Within ML-r2SCAN with HSE06's shift, amorphous Hf$_{0.95}$In$_{0.05}$O$_{1.975}$ (remark: a learned potential made the glass; this method failed a lab check) is found to have a predicted Tauc gap of 5.24 eV.